Machine-learning estimates for materials that may not exist.

We ran ML-DFT-r2SCAN on KGa3 (I-4m2) and found that its isotropic average of the lattice thermal conductivity tensor at 300 K without isotopic disorder (phonon Boltzmann equation, r2SCAN meta-GGA) is 1.40 W/mK.
We ran ML-r²SCAN+rVV10 on BaSc12Sn2Se21 (P-3m1) and found that its effective mass of holes is 1.05 m_e.
We ran ML-RPBE on the (201) surface plane of Fe3Co4Sc (P4/mmm) and found that its E_ads(H) from RPBE is -0.59 eV.
We ran ML-DFT-r2SCAN on HgZnSe2 (I-42d) and found that its low-frequency dielectric constant is 16.4.